# Machine-learning estimates (not first-principles results)

- In2AgLiTe4 (I-42m, no. 121): ML-DFT-r2SCAN ε_inf 8
- Pt with La in solid solution (850 K): ML-DFT-r2SCAN GB segregation free energy -1.4 eV
- Sn3Cr2S6 (Cm, no. 8): ML-r²SCAN+rVV10 predicted E_gap 0.1 eV
- R-3m Bi2Te2Se(0001) on I4/mmm Sr2TiO4(001): ML-r²SCAN+rVV10 with HSE06 band edges valence band discontinuity ΔE_v (positive if higher in the film) 0.0 eV
- V4Si2SnO12 (P21/c, no. 14): ML-r²SCAN+U, with HSE06's ε∞ low-frequency dielectric constant 11
- BaCu2Zn3 (C2/m): ML-DFT-r2SCAN heat of formation -0.1 eV atom⁻¹
- ScTaRu (P4/nmm): ML-DFT-r2SCAN heat of formation -0.4 eV atom⁻¹
- Ti16CdCa7O40 (Fmm2, no. 42): ML-DD-r²SCANH with spin-orbit coupling predicted E_gap 5.4 eV
- Fe6LiSe2O12F12 (P-1, no. 2): ML-r²SCAN+U (remark: without LO-TO splitting) ω_max(Γ) 1128 1/cm
- (120)-oriented Sn2AlCuP4 surface (Pmn21, no. 31), from the bulk band edges: ML-r²SCAN+rVV10 E_vac − E_VBM 5.0 eV
- Na3CuMgBeSb4Se2S8 (P1): ML-DFT-r2SCAN high-frequency dielectric constant ε_∞ (r2SCAN) 7.3
- ZrHfCa4S8 (P-1, no. 2): ML-B3LYP low-frequency dielectric constant 19